Rough figures, taken from calculations and perturbed at random

compound & symmetry & case & functional & remark & result \\
\hline
alpha-Al2O3 & - & C on Al's site next to Ge on Al's site & approximate HSE06 & C_Al–Ge_Al(-4) can rearrange into a lower defect; C_Al–Ge_Al(-4) has rearranged away from the named sites; the host may rearrange around C_Al–Ge_Al(-4); C_Al–Ge_Al(-4) may not be converged; C_Al–Ge_Al(-6) has rearranged away from the named sites; some electrons of C_Al–Ge_Al(-6) may be the host's own; C_Al–Ge_Al(-6) may not be converged & energy of the -4/-6 transition above the valence band top 7.78 eV \\
4H-SiC & P63mc & Ge on Si's site next to a vacancy of C & approximate HSE06 & - & transition level above valence band (0/-1) 3.16 eV \\
wurtzite ZnO & - & oxygen vacancy beside silicon replacing a zinc atom & approximate HSE06 & - & binding energy (positive if they attract) (Si_Zn(+2) + v_O(0) → Si_Zn–v_O(+2)) -0.87 eV \\
α-quartz SiO2 & - & Ga on Si's site next to S on O's site & approximate HSE06 & Ga_Si–S_O(+3) has rearranged away from the named sites; Ga_Si–S_O(+3) may not be converged & +3/+2 level relative to the VBM 0.64 eV \\
ferroelectric orthorhombic HfO2 & - & complex of a Sc_Hf substitution and tantalum in place of one hafnium atom & approximate HSE06 & - & neutral-state association energy 4.26 eV \\
Ga2O3 & - & Hf(Ga) diffusing via V(Ga) [-2], β-phase & approximate r2SCAN & r2SCAN's barrier changed by -0.35 eV from the smaller supercell to the larger, so it may not be converged in the cell's size & diffusion barrier (along [0 1 0]) 2.38 eV \\
zircon-type HfSiO4 & - & B on Si's site & approximate HSE06 & - & thermodynamic charge transition level (0/-1) from the valence band 1.1 eV \\
h-BN & P63/mmc & Mg on the B sublattice next to the Si-on-B substitution & approximate HSE06 & the host may rearrange around Mg_B–Si_B(-1) & ε(0/-1) above the valence band maximum 4.27 eV \\
wurtzite GaN & - & complex of Be substituting for Ga and the Ca_Ga substitutional defect at nearest-neighbour separation & approximate HSE06 & - & transition level above valence band (-1/-2) 1.81 eV \\
InGaAs2 & P-4m2 & +1 state of Cu on interstitial sites, ordered zinc-blende & approximate r2SCAN & The lowest form's or the saddle's largest moves, in the smaller cell and then in HSE06, add up to over 0.8 Å, so HSE06's value is less sure & hopping barrier for long-range diffusion (within the (0 0 1) plane) 0.21 eV \\
rhombohedral LaAlO3 & R-3c & N in place of one O atom paired with a H_i interstitial & approximate HSE06 & - & transition level above valence band (+5/+4) 0.71 eV \\
zircon-type ZrSiO4 & - & O vacancy adjacent to Al occupying one Si site & approximate HSE06 & - & binding energy associated with Al_Si(0) + v_O(+2) → Al_Si–v_O(+2) 1.16 eV \\
silicon & - & Sn substituting for Si immediately neighbouring Pt occupying one Si site & approximate HSE06 & - & +2/+1 charge-state transition energy above the VBM -0.12 eV \\
TiO2 & P42/mnm & vacancy-mediated Zr_Ti (V_Ti partner) in charge state -4, rutile & approximate r2SCAN & - & activation energy for migration (along [0 0 1]) 2.59 eV \\
HfZrO4 & Pc & La in place of one Hf atom beside a F atom occupying an O site, an ordered alloy & approximate HSE06 & - & transition level above valence band (0/-1) 5.03 eV \\
C & Fd-3m & Be atom occupying a C site beside substitutional Be on the C sublattice & approximate HSE06 & - & thermodynamic -1/-2 level above the valence band 1.87 eV \\
m-ZrO2 & - & nearest-neighbor pair of substitutional Ta on the Zr sublattice and a Ge_Zr substitution & approximate HSE06 & - & defect-pair binding energy for Ge_Zr(-2) + Ta_Zr(+1) → Ge_Zr–Ta_Zr(-1) 0.73 eV \\
wurtzite AlN & - & Ge on Al's site next to Zr on Al's site & approximate HSE06 & - & neutral binding energy 1.67 eV \\
SnO & P4/nmm & mobile interstitial Ta with charge +2, tetragonal, unpaired electrons: 1 & approximate HSE06 & r2SCAN's barrier changed by +0.33 eV from the smaller supercell to the larger, so it may not be converged in the cell's size; In r2SCAN a form with the displaced host atom further from the guest, or the host further rearranged, lies up to 0.5 eV below the lowest compact form & migration enthalpy (within the (0 0 1) plane) 2.02 eV \\
rock-salt MgO & - & N_O substitutional defect adjacent to the Ga-on-Mg substitution & approximate HSE06 & - & energy released by the reaction Ga_Mg(+1) + N_O(0) → Ga_Mg–N_O(+1) 0.66 eV \\
bixbyite Y2O3 & - & V_O defect in the first coordination shell of a vacant O site & approximate HSE06 & - & transition level above valence band (+2/+1) 4.28 eV \\
cuprite (Cu2O) & - & nearest-neighbour configuration of H at an interstitial site and N on the O sublattice & approximate HSE06 & - & pair binding energy at total charge 0 1.71 eV \\
β-Si3N4 & - & Ge at a site normally held by Si and a single Ge atom replacing Si side by side & approximate HSE06 & - & binding energy (positive if they attract) (Fermi level at the valence band's top) 0.12 eV \\
zinc-blende GaAs & - & substitutional C on the As site as a nearest neighbour of Cu on the Ga sublattice & approximate HSE06 & - & fixed-charge binding energy for C_As(-1) + Cu_Ga(0) → C_As–Cu_Ga(-1) -0.63 eV \\
bixbyite In2O3 & Ia-3 & complex of the Ti-on-In substitution and C substituting for O at nearest-neighbour separation & approximate HSE06 & the host may rearrange around C_O–Ti_In(+5); C_O–Ti_In(+5) may not be converged & +5/+2 level below the conduction band minimum 0.89 eV \\